Predictions of a model fitted to DFT for materials that may not exist:

formula	symmetry	method	enthalpy of formation [eV per atom]
Ca3Ge3Si	C2/m, monoclinic	ML-r2SCAN meta-GGA	-0.6
Sc2Zn9Hg3C15N30	C2/m, monoclinic	ML-r2SCAN meta-GGA	-0.1